Q: What does ML-r2SCAN+rVV10 give for 2L-GeS (remark: this method failed a lab check)?
A: The energy per unit area required to separate the layers is 0.461 J m-2.

Task: estimate the ML-r2SCAN+rVV10 result for bilayer Ta2NiTe6 (remark: this method failed a lab check).
Answer: energy per unit area required to separate the layers 0.350 J m-2

Task: estimate the ML-r2SCAN+rVV10 result for bilayer LiNH3I (remark: this method failed a lab check).
Answer: energy per unit area required to separate the layers 0.272 J m-2

Q: What does ML-r2SCAN+rVV10 give for 2L-ZrTe$_5$ (remark: this method failed a lab check)?
A: The energy per unit area required to separate the layers is 0.270 J m-2.